Calculated results with some random noise added

compound	symmetry	case	theory	remark	result
monoclinic HfO2	-	H_i-Sr_Hf associate	approximate HSE06	the host may rearrange around Sr_Hf(0)	binding energy (positive if they attract) (between neutral defects) 5.35 eV
GaAs	-	H_i-Ga_As associate	approximate HSE06	-	binding energy (positive if they attract) (between neutral defects) 2.25 eV
wurtzite GaN	P63mc	C on N's site next to a vacancy of N	approximate HSE06	-	binding energy (positive if they attract) (between neutral defects) 2.48 eV
diamond cubic Si	Fd-3m	B on Si's site next to interstitial Cr	approximate HSE06	-	binding energy (positive if they attract) (B_Si(-1) + Cr_i(+1) + h⁺ → B_Si–Cr_i(+1)) 0.47 eV